{"formula": "TaHfB2", "sg": "R-3m", "case": "(0001) surface", "xc": "ML-r²SCAN", "ΔE_ads(CO) at the r²SCAN level [eV]": -3.42}
{"formula": "GeCa2C3", "sg": "P-3m1", "case": "(10-12) surface", "xc": "ML-RPBE", "hydrogen adsorption energy calculated with the RPBE functional [eV]": -0.32}
{"formula": "MnPt4Ni3", "sg": "I4/mmm", "case": "(114) surface", "xc": "ML-RPBE", "hydrogen adsorption energy calculated with the RPBE functional [eV]": -0.40}
{"formula": "Mg4YSr3Na3K", "sg": "C2/m", "case": "(100) surface", "xc": "ML-r²SCAN", "ΔE_H* (r2SCAN) [eV]": -0.62}
{"formula": "Zr2Al3C3Bi2", "sg": "P63/mmc", "case": "(10-12) surface", "xc": "ML-BEEF-vdW, on RPBE's structures", "E_ads of CH3 (BEEF-vdW) [eV]": 0.11}
{"formula": "V2ZrSi2", "sg": "R-3m", "case": "(01-15) surface", "xc": "ML-RPBE", "nitrogen adsorption energy calculated with the RPBE functional [eV]": -1.79}
{"formula": "InSr2AgTe4", "sg": "I-42m", "case": "(211) surface", "xc": "ML-RPBE", "hydrogen adsorption energy calculated with the RPBE functional [eV]": 0.76}
{"formula": "NiHfB2O6", "sg": "C2/c", "case": "(110) surface", "xc": "an ML model of the study of adsorption in HSE06 (starting from r²SCAN's structures)", "HSE06 adsorption energy of CO [eV]": -0.44}
{"formula": "Mo7Ti", "sg": "Im-3m", "case": "(211) surface", "xc": "ML-RPBE", "oxygen adsorption energy calculated with the RPBE functional [eV]": -1.85}
{"formula": "Ru3GaCrV3", "sg": "Pm-3", "case": "(210) surface", "xc": "ML-r²SCAN", "ΔE_S* (r2SCAN) [eV]": -3.14}
{"formula": "PdCo3ZnSr2", "sg": "I4mm", "case": "(112) surface", "xc": "ML-r²SCAN", "ΔE_H* (r2SCAN) [eV]": -0.71}
{"formula": "Al14GaTc", "sg": "P4/mmm", "case": "(001) surface", "xc": "ML-RPBE", "hydrogen adsorption energy calculated with the RPBE functional [eV]": 0.18}
{"formula": "ScBO3", "sg": "Pnma", "case": "(100) surface", "xc": "an ML model of the study of adsorption in HSE06 (starting from r²SCAN's structures)", "HSE06 adsorption energy of OH [eV]": 2.06}
{"formula": "MgRhSn", "sg": "P-62m", "case": "(11-20) surface", "xc": "ML-RPBE", "carbon adsorption energy calculated with the RPBE functional [eV]": 3.04}
{"formula": "Ba2SnTaO6", "sg": "P2/m", "case": "(001) surface", "xc": "ML-RPBE", "RPBE Ead(CO) [eV]": -0.34}
{"formula": "Zn20Ru2Co", "sg": "P-62m", "case": "(20-21) surface", "xc": "ML-RPBE", "hydrogen adsorption energy calculated with the RPBE functional [eV]": -0.28}
{"formula": "InTa3", "sg": "Pm-3n", "case": "(210) surface", "xc": "ML-RPBE", "hydrogen adsorption energy calculated with the RPBE functional [eV]": -0.89}
{"formula": "Ir2SiGe", "sg": "Fm-3m", "case": "(110) surface", "xc": "ML-r²SCAN", "ΔE_F* (r2SCAN) [eV]": -0.62}
{"formula": "Ta2ZnO5", "sg": "P21/c", "case": "(11-3) surface", "xc": "an ML model of the study of adsorption in HSE06+D4 (starting from r²SCAN's structures)", "CO adsorption energy (HSE06+D4) [eV]": -1.23}
{"formula": "EuCaBaSb2", "sg": "Cmc21", "case": "(110) surface", "xc": "ML-RPBE", "hydrogen adsorption energy calculated with the RPBE functional [eV]": -0.16}
{"formula": "SnAg3Cu3", "sg": "R3m", "case": "(11-20) surface", "xc": "an ML model of the study of adsorption in HSE06 (starting from r²SCAN+rVV10's structures)", "HSE06-calculated hydrogen adsorption energy ΔE_H [eV]": -0.14}
{"formula": "ZrHfN", "sg": "Cmmm", "case": "(001) surface", "xc": "an ML model of the study of adsorption in HSE06 (starting from r²SCAN's structures)", "HSE06-calculated sulfur adsorption energy ΔE_S [eV]": -3.65}
{"formula": "Fe2Pr2I", "sg": "P63/mmc", "case": "(0001) surface", "xc": "an ML model of the study of adsorption in HSE06+D4 (starting from r²SCAN's structures)", "ΔE_ads of F (HSE06-D4) [eV]": -2.37}
{"formula": "N", "sg": "P63/mmc", "case": "(0001) surface", "xc": "ML-RPBE", "hydrogen adsorption energy calculated with the RPBE functional [eV]": 1.63}
{"formula": "In5Pd4Ir", "sg": "Cmmm", "case": "(100) surface", "xc": "ML-RPBE", "nitrogen adsorption energy calculated with the RPBE functional [eV]": 1.42}
{"formula": "BeZnP4", "sg": "P42/mcm", "case": "(001) surface", "xc": "ML-RPBE", "oxygen adsorption energy calculated with the RPBE functional [eV]": 0.09}
{"formula": "Fe4Ni3Co", "sg": "P21/m", "case": "(011) surface", "xc": "ML-r²SCAN", "ΔE_H* (r2SCAN) [eV]": -0.68}
{"formula": "ThMg5N4", "sg": "C2/m", "case": "(100) surface", "xc": "ML-r²SCAN", "ΔE_Cl* (r2SCAN) [eV]": -2.98}
{"formula": "Ni2Lu2Ge", "sg": "P4/mbm", "case": "(201) surface", "xc": "ML-RPBE", "oxygen adsorption energy calculated with the RPBE functional [eV]": -1.62}
{"formula": "SiMgSb", "sg": "F-43m", "case": "(210) surface", "xc": "an ML model of the study of adsorption in HSE06+D4 (starting from r²SCAN's structures)", "ΔE_ads of C (HSE06-D4) [eV]": 3.28}
{"formula": "PuCeRb2S4", "sg": "P2/m", "case": "(001) surface", "xc": "an ML model of the study of adsorption in HSE06 (starting from r²SCAN+rVV10's structures)", "HSE06-calculated sulfur adsorption energy ΔE_S [eV]": -0.57}
{"formula": "Ir4RhMo5", "sg": "P4/mmm", "case": "(001) surface", "xc": "ML-RPBE", "hydrogen adsorption energy calculated with the RPBE functional [eV]": -0.51}